Estimates, from a fitted model

For each compound: ML-estimated volume per atom [Å³]; ML-estimated formation enthalpy [eV atom⁻¹]; ML-estimated melting point [K]; ML-estimated highest optical mode frequency [THz]; ML-estimated coefficient of thermal conductivity [W/(m K)]
NiAu2Cl8 (space group #14): 25.0 -0.49 475 12.1 1.18
Sb3N2F16: 15.84 -1.91 357 39.1 1.23
CdBiPO5: 13.52 -1.94 1312 31.5 1.61
Y3Ni62N14: 10.69 -0.13 1439 16.5 20.5
KGa4: 22.4 -0.21 764 6.61 37.6
TlAsF6·3H2O (space group #186): 11.65 -1.55 397 73.3 0.68
Nd4MnGa12: 19.59 -0.59 1293 7.29 13.8
LiNbNd2O6: 12.52 -3.31 2050 22.2 1.97
In0.1Bi1.9Te2Se: 32.0 -0.23 885 4.58 0.72
LaInSe: 27.9 -1.44 1635 5.27 9.7
K4Pb2H18PtI2O20: 11.95 -1.04 670 76.2 0.76
AgCdSeBr: 26.8 -0.58 899 6.12 0.57
RbTi2Br7: 30.3 -1.60 771 8.49 0.64
Na14In4O13: 15.03 -1.69 1308 17.3 3.70
Tl14TeC4N2O2Cl4: 24.9 -0.24 728 32.3 0.69
NdB2Ti3: 15.55 -0.49 1847 17.1 16.7
Si2PdS2O8F2: 14.17 -2.00 750 36.9 3.58
SrTl4I6 (space group #66): 39.5 -0.95 689 3.31 0.297
AgHg2LaO4: 17.16 -1.41 1263 18.7 2.11
Br6Na13O9TaW: 18.62 -2.07 1040 20.6 1.04
RbY10C4Cl18: 25.1 -2.18 1143 18.8 1.33
RbCaAl2F9: 13.19 -3.88 1116 20.5 2.14
Sr2MgAs2: 28.5 -1.19 1536 7.96 1.47
Li2Ca3Al2F14: 11.90 -3.96 1154 18.4 3.44